# Neural-network predictions for materials that may not exist

Formula & Space group & Case & Method & Remark & Result \\
\hline
rhombohedral GeSb$_{2}$Te$_{4}$(0001)/rhombohedral InSe(0001) stack & - & - & ML-r2SCAN+rVV10 & this method failed a lab check & ideal work of separation (W$_{sep}$) 0.2 J/m^2 \\
Ga$_{9}$Al$_{3}$Sb$_{4}$Se$_{12}$ & #160 & - & ML-r2SCAN and r2SCAN+rVV10 & - & optical dielectric constant 8 \\
amorphous Si61Ta31La8 oxynitride with 35% N & - & - & ML-r2SCAN & a learned potential made the glass & form. energy -2.2 eV/atom \\
Ga$_{27}$P$_{25}$N$_{2}$ & #1 & neutral point defect V$_{\mathrm{Ga}}$, Ga-rich & ML-r2SCAN & - & defect formation enthalpy ΔH$_{f}$ 3.7 eV \\
LaTlTeSe & #216 & - & ML-r2SCAN+rVV10 & - & conduction-band effective mass 1.1 m₀ \\
monolayer WSi2N4 on Zn(0001) & - & - & ML-r2SCAN+rVV10 & - & unrelaxed work of separation W$_{sep}$ 0.4 J/m^2 \\
interface of PbTiO$_{3}$ with Ba$_{0.5}$Sr$_{0.5}$Zr$_{0.75}$Sn$_{0.25}$O$_{3}$ grown on Sr$_{0.5}$Ca$_{0.5}$Hf$_{0.25}$Sn$_{0.75}$O$_{3}$(001) & - & - & an ML model of a dielectric-dependent hybrid+SOC & this method failed a lab check & valence band offset E$_{v}$(PbTiO$_{3}$) − E$_{v}$(Ba$_{0.5}$Sr$_{0.5}$Zr$_{0.75}$Sn$_{0.25}$O$_{3}$) 1.6 eV \\
Mg45IrTe32 & Pm & - & ML-r2SCAN & - & shear modulus 15 GPa \\
V$_{3}$AlO$_{9}$ & #15 & point defect Si$_{\mathrm{V}}$ & ML-HSE06 & further charges may be stable & E(1+/0) - E$_{VBM}$ 0.4 eV \\
tetragonal MnF$_{2}$(101)/trigonal SiO$_{2}$(10$\bar{1}$1), lattice match 2 & - & - & ML-r2SCAN+rVV10 with HSE06 band edges & - & valence band offset E$_{v}$(MnF$_{2}$) − E$_{v}$(SiO$_{2}$) 2.3 eV \\
PbZrMnO$_{6}$ & #102 & - & ML-r2SCAN+U and HSE06 & - & optical dielectric constant 5.8 \\
InNiBaO$_{4}$ & #9 & - & ML-DD-r2SCANH with spin-orbit coupling & - & predicted bandgap energy 2.1 eV \\